Estimated by a model fitted to DFT

ML-DFT-HSE06 gives Li on Zr's site next to W on Hf's site in HfZrO4 [Pc] (an ordered alloy) a binding energy Eb ((Li_Zr-W_Hf)′′′′′ formed from Li_Zr′′′ + W_Hf′′, energy released on pairing) of -0.58 eV. ML-estimated DFT-HSE06 predicts that Nb on the Hf site adjacent to a Si monovacancy in hafnon (HfSiO₄) has a binding energy Eb (EF at midgap, energy released on pairing) of 2.27 eV. ML-predicted DFT-r2SCAN predicts that Al-vacancy-assisted migration of Al-site Fe in wurtzite AlN (-1 charge state) has a migration barrier of 2.94 eV. estimated DFT-HSE06 gives Ca-vacancy-assisted migration of Ca-site Nb in fluorite-type CaF₂ (neutral) a migration barrier of 2.76 eV. ML-DFT-r2SCAN predicts that diffusion of interstitial W in wurtzite GaN (+4 charge state) has a migration barrier of 1.5 eV. estimated DFT-HSE06 gives P on the Mo site adjacent to Si on the Mo site in 2H-MoS₂ [P6₃/mmc] a binding energy Eb ((P_Mo-Si_Mo)′′′ formed from P_Mo′ + Si_Mo′′, energy released on pairing) of -0.53 eV. surrogate DFT-HSE06 gives a Cd monovacancy adjacent to the C interstitial in zinc-blende CdTe a binding energy Eb (EF at midgap, energy released on pairing) of 1.38 eV. ML-estimated DFT-HSE06 predicts that W on the Zr site adjacent to the N interstitial in monoclinic ZrO₂ has a binding energy Eb ((W_Zr-Nᵢ)••• formed from W_Zr•• + Nᵢ•, energy released on pairing) of 0.03 eV.